| crystal | symmetry | functional | net magnetic moment μ [μB/atom] |
|---|---|---|---|
| SrMg2Ga3Ge3N9 | Pna21 | ML-r²SCAN | 0.000 |